A fitted model's guesses for known or invented materials.

| Formula | Symmetry | System | Theory | Remark | Result |
|---|---|---|---|---|---|
| Sr2In2O5 | C2/m | La on Sr's site, in the growth that favours it most | ML-r²SCAN with HSE06 band edges | further charges may be stable | energy of defect formation with the Fermi level at the gap centre -0.85 eV |
| Ba₂SrSnO₆ | #148 | Ba vacancy, optimal growth conditions for forming the defect | ML-r²SCAN with HSE06 band edges | further charges may be stable | energy of defect formation with the Fermi level at the gap centre 0.68 eV |
| Ac₂Ti₄O₁₁ | #10 | Ti vacancy, optimal growth conditions for forming the defect | ML-r²SCAN with HSE06 band edges | further charges may be stable | energy of defect formation with the Fermi level at the gap centre 3.34 eV |
| Ag₂BeSiS₄ | #82 | Cu at an interstitial site | an ML model of the study of a defect (r²SCAN, against HSE06's band edges) | further charges may be stable | mid-gap defect formation energy in the most favourable chemical-potential limit 1.83 eV |
| zinc tin trioxide | #148 | Li at the Zn position, optimal growth conditions for forming the defect | ML-r²SCAN with HSE06 band edges | further charges may be stable | energy of defect formation with the Fermi level at the gap centre 1.28 eV |
| diarsenic pentasulfide | #2 | S vacancy, optimal growth conditions for forming the defect | ML-r²SCAN+rVV10 with HSE06 band edges | further charges may be stable | energy of defect formation with the Fermi level at the gap centre 0.50 eV |
| Sr₂RhTaO₆ | #87 | O vacancy, optimal growth conditions for forming the defect | ML-r²SCAN with HSE06 band edges | further charges may be stable | energy of defect formation with the Fermi level at the gap centre 2.55 eV |
| BiNbF₁₀ | #2 | Bi on the F site, optimal growth conditions for forming the defect | ML-r²SCAN with HSE06 band edges | further charges may be stable | energy of defect formation with the Fermi level at the gap centre 0.80 eV |